Learned estimates of DFT results for possibly hypothetical materials (not first-principles results)

Calculations on triclinic calcium hafnium titanium nitride CaHfTi<sub>6</sub>N<sub>10</sub> (space group P-1, no. 2) (at 300 K) with ML-DFT (r2SCAN) yield a lattice thermal conductivity κ<sub>l</sub> in the absence of isotopic disorder of 4.1 W m⁻¹ K⁻¹.

Calculations on Na2In2GeS6 (space group P-43n) with ML-DFT (r2SCAN) yield an electron effective mass of 0.35 m0.